# Properties predicted by machine learning for materials that may not exist

With ML-r²SCAN, we obtain for the (11-3) surface of Sr3PuO6 (space group P21/c) a surface energy of 0.88 J/m².
Calculations on P6_3/mmc holmium(10-10) on a Cmcm magnesium dititanate (001) substrate with ML-r2SCAN+rVV10 with HSE06 band edges (remark: this method failed a lab check; 4f levels left out) yield an electron barrier of 0.42 eV.
Calculations on Sr3As8Te3 (space group P-31c, trigonal) with ML-r2SCAN+rVV10, quasi-harmonic to first order yield a mean linear thermal expansion at 300 K by r2SCAN of 13.4 10⁻⁶/K.
Calculations on C vacancy hopping in MoCSb (space group Fddd, orthorhombic) (path: the easiest) with ML-r2SCAN on a learned potential's paths yield a migration barrier of 2.21 eV.
Calculations on a (11-20)-oriented Sb2TeSe2 surface (space group R3m, rhombohedral) with ML-RPBE yield an adsorption energy of OH by RPBE of 0.69 eV.
Calculations on an I-42d silver indium sulfide (101)/Fm-3m lithium chloride (100) junction with ML-r2SCAN+rVV10 with HSE06 band edges yield a valence offset (film less substrate) of 2.29 eV.
Calculations on a-Al0.7In0.3O1.09N0.27/gallium nitride with ML-r2SCAN with hybrid band edges (remark: a learned potential made the glass; this method failed a lab check) yield an electron barrier of 0.06 eV.
Calculations on a-Ge54As33Se13 (at.%) with ML-HSE (remark: a learned potential made the glass) yield an estimated gap without tail states of 1.53 eV.
Calculations on Y4HfIn5 (space group P4/mmm, tetragonal) with ML-r²SCAN yield a shear modulus of 29.1 GPa.
Calculations on the (110) surface of CrMnPtGa (space group F-43m) with ML-r²SCAN yield a work function of 4.59 eV.
Calculations on interstitial W in Y2W3O12 (space group Pbcn) with ML-HSE (remark: further charges may be stable) yield a transition level above valence band (+1/0) of 4.59 eV.
With ML-HSE, we obtain for CsScS2 (space group P6_3/mmc, hexagonal) an estimated band gap of 2.69 eV.